This document contains no calculations or measurements, only machine-learned estimates of what each named method would give. Some random noise has been added.

The table lists the estimated HSE06 defect binding energy (pair and separate parts all uncharged, positive means bound) for the nearest-neighbour pair of S on the O sublattice and the Al_i defect in TiO2 (I41/amd) as -0.1 eV.
Property: binding energy (cost of moving the two defects far apart, all species neutral); system: the Ga monovacancy and Sb occupying one Ga site in adjacent positions in the GaN (P63mc) lattice; estimated HSE06 value: 4.2 eV.
Modelling the nearest-neighbour configuration of substitutional Nb on the Ga site and S occupying one O site in Ga2O3 with estimated HSE06, one finds that the pair binding energy (energy of the isolated neutral defects minus that of the neutral pair) is -0.9 eV.
Estimated HSE06 puts the pairing energy (isolated neutral defects minus neutral pair, positive if bound) for a defect pair in Y2O3 (Ia-3) with the Ag interstitial next to interstitial Fe at 0.82 eV.
For a system consisting of a complex of one Pd atom in an interstitial position and Mo at a site normally held by Be at nearest-neighbour separation in BeO (P63mc), the estimated HSE06 pair dissociation energy (energy needed to split the neutral pair into isolated neutral defects) is 1.52 eV.
In the case of a defect pair in monolayer MoTe2 with the W-on-Te substitution next to one Fe atom adsorbed on the sheet, the pair dissociation energy (energy needed to split the neutral pair into isolated neutral defects) from estimated HSE06 is about 1.5 eV.
